Machine-learning estimates, not calculations

crystal & symmetry & case & functional & remark & result \\
\hline
4H-SiC & P63mc & As on Si's site next to Pt on C's site & ML-HSE06 hybrid DFT & - & association energy (Fermi energy at mid-gap, energy released on pairing) 0.68 eV \\
h-boron nitride & - & complex of the boron vacancy and antimony incorporated on the boron sublattice (V$_{\mathrm{B}}$–Sb$_{\mathrm{B}}$) & ML-estimated HSE06 hybrid DFT & - & association energy (Sb$_{\mathrm{B}}^{2+}$ + V$_{\mathrm{B}}^{-}$ -> (Sb$_{\mathrm{B}}$–V$_{\mathrm{B}}$)$^{+}$, energy released on pairing) 4.03 eV \\
monoclinic hafnium dioxide & - & complex of copper at an interstitial site and a hafnium-on-oxygen antisite (Cu$_{\mathrm{i}}$–Hf$_{\mathrm{O}}$) & ML-HSE06 hybrid DFT & - & association energy (Hf$_{\mathrm{O}}^{-}$ + Cu$_{\mathrm{i}}^{-}$ -> (Hf$_{\mathrm{O}}$–Cu$_{\mathrm{i}}$)$^{2-}$, energy released on pairing) 1.45 eV \\
tetragonal zirconium oxide & - & interstitial indium (In$_{\mathrm{i}}$) diffusion, q=+1 & estimated HSE06 hybrid DFT & - & migration barrier 1.38 eV \\
GaN (gallium(III) nitride) & - & complex of chlorine at an interstitial site and cadmium incorporated on the gallium sublattice (Cl$_{\mathrm{i}}$–Cd$_{\mathrm{Ga}}$) & ML-HSE06 hybrid DFT & - & association energy (Cd$_{\mathrm{Ga}}^{-}$ + Cl$_{\mathrm{i}}^{+}$ -> (Cd$_{\mathrm{Ga}}$–Cl$_{\mathrm{i}}$)$^{0}$, energy released on pairing) 0.85 eV \\
low quartz (silicon dioxide) & - & complex of iron at an interstitial site and copper at an interstitial site (Fe$_{\mathrm{i}}$–Cu$_{\mathrm{i}}$) & ML-HSE06 hybrid DFT & shallow levels aren't counted & ε(2+/+) − E$_{v}$ 2.98 eV \\
rutile GeO2 & P42/mnm & Ga on Ge's site next to interstitial Li & surrogate HSE06 hybrid DFT & - & association energy (Fermi energy at the conduction band edge, energy released on pairing) 0.53 eV \\
θ-aluminium oxide & - & interstitial tungsten (W$_{\mathrm{i}}$) diffusion, q=+6 & ML-r2SCAN meta-GGA & - & migration barrier 2.5 eV \\
β-gallia & - & complex of manganese at an interstitial site and titanium incorporated on the gallium sublattice (Mn$_{\mathrm{i}}$–Ti$_{\mathrm{Ga}}$) & estimated HSE06 hybrid DFT & - & association energy (Ti$_{\mathrm{Ga}}^{+}$ + Mn$_{\mathrm{i}}^{3+}$ -> (Ti$_{\mathrm{Ga}}$–Mn$_{\mathrm{i}}$)$^{4+}$, energy released on pairing) -1.09 eV \\
zinc-blende GaAs & F-43m & Al on Ga's site next to Se on As's site & ML-estimated HSE06 hybrid DFT & - & association energy (Al$_{\mathrm{Ga}}^{0}$ + Se$_{\mathrm{As}}^{+}$ -> (Al$_{\mathrm{Ga}}$–Se$_{\mathrm{As}}$)$^{+}$, energy released on pairing) 0.03 eV \\
Si (silicon) & - & complex of manganese at an interstitial site and arsenic on a lattice site (Mn$_{\mathrm{i}}$–As$_{\mathrm{Si}}$) & ML-predicted HSE06 hybrid DFT & shallow levels aren't counted & ε(2+/+) − E$_{v}$ 0.58 eV \\
InGaZnO$_{4}$ (IGZO) & P2/m, #10 & complex of lanthanum incorporated on the zinc sublattice and iron incorporated on the gallium sublattice (La$_{\mathrm{Zn}}$–Fe$_{\mathrm{Ga}}$), an ordered alloy & ML-predicted HSE06 hybrid DFT & shallow levels aren't counted & ε(2+/+) − E$_{v}$ 0.12 eV \\